interface between largely disordered LaTc and a-HfO2, with 4.5 O/nm² at the interface by ML-r²SCAN (remark: a learned potential made the glass; this method failed a lab check) => metal gate effective work function 3.32 eV
Sr4Ga2Sn3O10 (0 0 1) surface (space group P4/nmm, #129) by an ML model of the study of adsorption in HSE06+D4 (starting from r2SCAN's structures) => adsorption energy E_ads of H2O calculated using HSE06 with the D4 dispersion correction -0.64 eV
film of La(111) on Ni2B(101) by ML-r2SCAN+rVV10 (remark: this method failed a lab check) => interfacial work of separation 3.59 J m-2
Cd3OS2 (space group Fdd2, #43), O_i by ML-r2SCAN+rVV10 with HSE06 band edges (remark: further charges may be stable) => (+/0) CTL above the VBM 0.71 eV
Si0.69Al0.31OxNy glass (N/(N+O) = 0.29) by ML-r²SCAN (remark: a learned potential made the glass) => formation energy per atom (ΔEf) -2.34 eV per atom
As40Ga37Te23 glass by an ML model of a learned potential => density (d) 4.97 g cm⁻³
Pd3Nb on amorphous Al2O3 by ML-r²SCAN (remark: a learned potential made the glass; this method failed a lab check) => metal gate effective work function 4.60 eV
iridium (Ir) (space group Fm-3m, #225), cobalt dissolved at low concentration by ML-r²SCAN => enthalpy of solution from the pure element 0.12 eV
Ti5Ga3S (space group P63/mcm), (10-11) surface by ML-r2SCAN+rVV10 => surface formation energy 2.15 J m-2
monoclinic La2SiO5(10-1) covered by orthorhombic Si2N2O(100) by ML-r2SCAN+rVV10 with HSE06 band edges => hole barrier from Si2N2O into La2SiO5 -0.24 eV
Sn7Ge9O24 (space group R3, #146) by ML-r²SCAN => estimated bandgap energy 2.79 eV
amorphous Sr49La26Ta25 oxide by ML-r²SCAN (remark: a learned potential made the glass) => low-frequency dielectric constant 17.2
interface between CdLu and a-HfO2 by ML-r²SCAN (remark: a learned potential made the glass) => unrelaxed work of adhesion 3.16 J m-2
K3LuNb2O8 (10-10) surface (space group P-3m1, #164) by ML-r²SCAN => valence band maximum below the vacuum level 5.66 eV
Cs2Y4Hf2O11 (space group I422, #97), temp. 300 K by ML-r²SCAN => isotopically pure lattice thermal conductivity 3.3 W/mK
FrUCl6 (space group R-3m, #166) by ML-r2SCAN+U+rVV10 => hole mass 12.1 m₀
Pd3Ag5Ga (space group P-3m1, #164) by ML-r²SCAN => compression modulus 126 GPa
Al4Cr3Te10 (space group R3m) by ML-r2SCAN+rVV10 => shear elastic modulus 17.3 GPa
TiRhSn (space group Cmcm), (111) surface by an ML model of the study of adsorption in HSE06+D4 (starting from r2SCAN's structures) => adsorption energy E_ads of CO calculated using HSE06 with the D4 dispersion correction -2.01 eV
SnZrO3 (space group Cmcm, #63) by ML-r2SCAN+U => electron effective mass 0.53 m₀
potassium hexachlorotitanate (K2TiCl6) (space group Fm-3m, #225), (2 1 1) surface plane, from the bulk band edges by ML-HSE => valence band maximum below the vacuum level 7.96 eV
As13P60Sb4Zn23 glass by ML-r2SCAN with HSE06's shift (remark: a learned potential made the glass; this method failed a lab check) => estimated Eg (Tauc) 1.59 eV
AgNbO3–SrTiO3 heterointerface, pseudomorphic on SrZrO3(001) by an ML model of a dielectric-dependent hybrid with spin–orbit coupling (remark: this method failed a lab check) => electron barrier from AgNbO3 into SrTiO3 0.55 eV
film of Ag(001) on LiGaO2(100) by ML-r2SCAN+rVV10 (remark: this method failed a lab check) => interfacial work of separation 1.29 J m-2